Predictions of a model fitted to DFT for real and hypothetical materials (not simulated directly).

ML-RPBE run on Y5AgTe4 (space group I4/m), (001) surface finished: adsorption energy of S by RPBE = -2.15 eV
ML-HSE06 run on MgZr2TiZn2Rh2 (space group F-43m) finished: estimated band gap = 0.15 eV
ML-r2SCAN run on YbCaNiGeSi2 (space group I-4m2) finished: estimated band gap = 0.00 eV
ML-r²SCAN+rVV10 run on Sm2O2Te (101) (I4/mmm) covered by MgIn2S4 (100) (Fd-3m) (remark: this method failed a lab check) finished: work of separation = 0.90 J/m²
ML-r²SCAN+rVV10 run on K2Nd2CuNi2Cl5 (space group P1) finished: mean electron mass = 2.07 electron masses
ML-r2SCAN run on Sc12CoSn2O21 (space group I4/mmm), at 300 kelvin finished: isotopically pure lattice thermal conductivity = 5.5 W/(m K)
ML-HSE06+SOC run on In0.5625Ga0.4375As/GaSb on InP(001) (remark: this method failed a lab check) finished: hole barrier from the first layer into the second = -0.82 eV
ML-r²SCAN+rVV10 run on monolayer α-In2Se3 (octahedral In down) on a Bi (0001) electrode finished: unrelaxed work of separation = 0.35 J/m²
ML-r²SCAN+rVV10 run on Ag3Pb2F7 (11-2) surface (space group Cm) finished: surface energy = 0.50 J/m²
ML-r²SCAN with hybrid band edges run on Sc0.6Si0.4O1.7/Si gate stack (remark: a learned potential made the glass; this method failed a lab check) finished: electron barrier = 1.99 eV
ML-r²SCAN+D4 run on Nd3S4 (105) surface (space group I4/mmm) finished: work function = 3.19 eV
ML-HSE06 run on amorphous Si0.46Sr0.33Ta0.21OxNy (N/(N+O) = 0.32) (remark: a learned potential made the glass) finished: estimated gap with tail states = 3.79 eV